Rh2VO3(PO4) (No. 8)
functional: ML-r²SCAN+U
energy of the next same-spin conduction band above the lowest conduction band: 0.13 eV